Formula	Symmetry	Functional	Estimated band gap [eV]
LiAu3	Pm-3m	ML-HSE06	0.00
rubidium radium aluminum telluride RbRa2AlTe4	Pnma	ML-HSE06	2.70